Surrogate-model predictions for real and hypothetical materials (not first-principles results):

Within ML-r²SCAN+rVV10, an I4/mcm W₅Si₃(110)/Pnma La₂TiO₅(100) junction (remark: this method failed a lab check) is found to have a work of separation of 1.95 J/m².